{"compound": "indium antimonide", "space_group": "F-43m, No. 216", "system": "H_i", "method": "an ML model of the study of a defect (r2SCAN, against HSE06's band edges)", "remark": "further charges may be stable", "defect formation energy at mid-gap under the most favorable growth conditions [eV]": 1.61}
{"compound": "CrHg8P15", "space_group": "P3m1", "system": "As on Cr's site", "method": "an ML model of the study of a defect (r2SCAN+rVV10, against HSE06's band edges)", "remark": "further charges may be stable", "defect formation energy at mid-gap under the most favorable growth conditions [eV]": 0.85}